# Machine-learning estimates for known or invented materials (not first-principles results)

Nd4Mg7Ge6 (space group C2/m) / ML-DFT-r2SCAN / rigidity modulus 47.1 GPa
monolayer SnS2 on Cd(10-10) / ML-r²SCAN+rVV10 with HSE06 band edges (remark: this method failed a lab check) / n-type Schottky barrier 0.14 eV
Br1 La1 Te1 (space group Pnma), S on the Br site (S<sub>Br</sub>) / an ML model of the study of a defect (r²SCAN+rVV10, against HSE06's band edges) (remark: further charges may be stable) / formation energy of the defect with the Fermi level at mid-gap, under growth conditions that favour it 0.31 eV
Cd1 Hg3 I3 Mg2 P3 (10-1) (space group P-1) / ML-r²SCAN+rVV10 / surface energy 0.37 J m⁻²